# Predictions of a model fitted to DFT for materials that may not exist (not first-principles results)

crystal	space group	method	estimated bandgap energy [eV]
Zr2PdCa2	Cmmm, No. 65	ML-r2SCAN	0.0